# Properties predicted by machine learning for known or invented materials (not first-principles results)

[ML-r2SCAN meta-GGA] Mg₈Hg₃MoS₁₂ (space group P1): mean electron effective mass = 0.78 electron masses
[ML-r2SCAN meta-GGA] Y2Rh3PtSi4 (space group P-4m2): bulk modulus = 169 GPa
[ML-r²SCANh] CdInAlSiAs₄ (space group P222₁): formation energy = -0.36 eV per atom
[ML-r2SCAN meta-GGA] MgBe₆C₂N₂ (space group P1̄), (110)-oriented surface, from the bulk band edges: ionization potential = 3.76 eV
[ML-r²SCAN with HSE06 band edges] film of NiB on O-terminated diamond(100) (remark: this method failed a lab check): electron barrier = 3.11 eV
[ML-r²SCAN with HSE06 band edges] film of Ta₃B₄ on AlGaN₂(0001̄) (remark: this method failed a lab check): electron barrier = 1.50 eV
[ML-r²SCAN+rVV10] a-In–Ge–Sb (43 at.% In, 24 at.% Ge and 33 at.% Sb) (remark: a learned potential made the glass): Young's modulus = 45.0 GPa
[ML-r2SCAN meta-GGA] Sr₂Ni₃ (space group Cmce), (001)-oriented surface: work function = 2.51 eV